formula	method	remark	result
In$_{0.75}$Ga$_{0.25}$As$_{0.75}$Sb$_{0.25}$/In$_{0.75}$Al$_{0.25}$As$_{0.9375}$Sb$_{0.0625}$ heterojunction, (001) orientation, at the in-plane lattice constant of GaSb	ML-HSE06 with spin–orbit coupling	this method failed a lab check	hole barrier from In$_{0.75}$Ga$_{0.25}$As$_{0.75}$Sb$_{0.25}$ into In$_{0.75}$Al$_{0.25}$As$_{0.9375}$Sb$_{0.0625}$ 0.2 eV
In$_{0.1875}$Al$_{0.125}$Ga$_{0.6875}$As/In$_{0.6875}$Ga$_{0.3125}$As$_{0.3125}$P$_{0.6875}$ heterojunction, (001) orientation, at the in-plane lattice constant of GaAs	ML-HSE06 with spin–orbit coupling	this method failed a lab check	hole barrier from In$_{0.1875}$Al$_{0.125}$Ga$_{0.6875}$As into In$_{0.6875}$Ga$_{0.3125}$As$_{0.3125}$P$_{0.6875}$ 0.2 eV
In0.6875Ga0.3125P/In0.3125Ga0.6875As on InP(001)	ML-HSE06 with spin–orbit coupling	this method failed a lab check	hole barrier from In$_{0.6875}$Ga$_{0.3125}$P into In$_{0.3125}$Ga$_{0.6875}$As -0.4 eV
GaAs$_{1-x}$P$_{x}$ (x = 0.75)/Si$_{0.28125}$Ge$_{0.625}$Sn$_{0.09375}$ heterojunction, (001) orientation, at the in-plane lattice constant of In$_{0.375}$Al$_{0.625}$As	ML-HSE06 with spin–orbit coupling	this method failed a lab check	hole barrier from GaAs$_{0.25}$P$_{0.75}$ into Si$_{0.28125}$Ge$_{0.625}$Sn$_{0.09375}$ -0.5 eV
germanium/Si$_{0.625}$Ge$_{0.34375}$Sn$_{0.03125}$ heterojunction, (001) orientation, at the in-plane lattice constant of Si$_{0.5}$Ge$_{0.5}$	ML-HSE06 with spin–orbit coupling	this method failed a lab check	hole barrier from Ge into Si$_{0.625}$Ge$_{0.34375}$Sn$_{0.03125}$ 0.6 eV
GaAs$_{1-x}$Sb$_{x}$ (x = 0.5625)/In$_{x}$Ga$_{1-x}$As (x = 0.5625) heterojunction, (110) orientation, at the in-plane lattice constant of InP	ML-HSE06 with spin–orbit coupling	this method failed a lab check	hole barrier from GaAs$_{0.4375}$Sb$_{0.5625}$ into In$_{0.5625}$Ga$_{0.4375}$As 0.4 eV
In$_{0.75}$Al$_{0.1875}$Ga$_{0.0625}$As$_{0.75}$Sb$_{0.25}$/In$_{0.0625}$Al$_{0.875}$Ga$_{0.0625}$As heterojunction, (001) orientation, at the in-plane lattice constant of GaSb	ML-HSE06 with spin–orbit coupling	this method failed a lab check	hole barrier from In$_{0.75}$Al$_{0.1875}$Ga$_{0.0625}$As$_{0.75}$Sb$_{0.25}$ into In$_{0.0625}$Al$_{0.875}$Ga$_{0.0625}$As 0.3 eV
In0.9375Ga0.0625As/In0.1875Al0.8125As on InP(001)	ML-HSE06 with spin–orbit coupling	this method failed a lab check	hole barrier from In$_{0.9375}$Ga$_{0.0625}$As into In$_{0.1875}$Al$_{0.8125}$As 0.5 eV
Si$_{1-x}$Ge$_{x}$ (x = 0.75)/Si$_{1-x}$Ge$_{x}$ (x = 0.8125) heterojunction, (110) orientation, at the in-plane lattice constant of Si	ML-HSE06 with spin–orbit coupling	this method failed a lab check	hole barrier from Si$_{0.25}$Ge$_{0.75}$ into Si$_{0.1875}$Ge$_{0.8125}$ -0.1 eV
Zn$_{x}$Cd$_{1-x}$Se (x = 0.375)/AlAs$_{1-x}$Sb$_{x}$ (x = 0.875) heterojunction, (001) orientation, at the in-plane lattice constant of InP	ML-HSE06 with spin–orbit coupling	this method failed a lab check	hole barrier from Zn$_{0.375}$Cd$_{0.625}$Se into AlAs$_{0.125}$Sb$_{0.875}$ -1.3 eV
CdS$_{1-x}$Se$_{x}$ (x = 0.5)/ZnS$_{1-x}$Te$_{x}$ (x = 0.625) heterojunction, (110) orientation, at the in-plane lattice constant of GaSb	ML-HSE06 with spin–orbit coupling	this method failed a lab check	hole barrier from CdS$_{0.5}$Se$_{0.5}$ into ZnS$_{0.375}$Te$_{0.625}$ -0.8 eV
GaAs$_{1-x}$Sb$_{x}$ (x = 0.5)/GaAs$_{1-x}$Sb$_{x}$ (x = 0.0625) heterojunction, (001) orientation, at the in-plane lattice constant of GaAs	ML-HSE06 with spin–orbit coupling	this method failed a lab check	hole barrier from GaAs$_{0.5}$Sb$_{0.5}$ into GaAs$_{0.9375}$Sb$_{0.0625}$ 0.5 eV
In$_{x}$Ga$_{1-x}$As (x = 0.375)/Al$_{x}$Ga$_{1-x}$P (x = 0.5625) heterojunction, (001) orientation, at the in-plane lattice constant of GaAs$_{0.1875}$P$_{0.8125}$	ML-HSE06 with spin–orbit coupling	this method failed a lab check	hole barrier from In$_{0.375}$Ga$_{0.625}$As into Al$_{0.5625}$Ga$_{0.4375}$P 1.2 eV
AlAs$_{1-x}$P$_{x}$ (x = 0.6875)/Al$_{x}$Ga$_{1-x}$As (x = 0.4375) heterojunction, (110) orientation, at the in-plane lattice constant of Ge	ML-HSE06 with spin–orbit coupling	this method failed a lab check	hole barrier from AlAs$_{0.3125}$P$_{0.6875}$ into Al$_{0.4375}$Ga$_{0.5625}$As -0.6 eV
In0.375Ga0.625As0.5Sb0.5/In0.125Al0.3125Ga0.5625Sb on GaSb(001)	ML-HSE06 with spin–orbit coupling	this method failed a lab check	hole barrier from In$_{0.375}$Ga$_{0.625}$As$_{0.5}$Sb$_{0.5}$ into In$_{0.125}$Al$_{0.3125}$Ga$_{0.5625}$Sb -0.1 eV
In$_{0.25}$Al$_{0.375}$Ga$_{0.375}$As/In$_{x}$Ga$_{1-x}$As (x = 0.0625) heterojunction, (001) orientation, at the in-plane lattice constant of GaAs	ML-HSE06 with spin–orbit coupling	this method failed a lab check	hole barrier from In$_{0.25}$Al$_{0.375}$Ga$_{0.375}$As into In$_{0.0625}$Ga$_{0.9375}$As -0.1 eV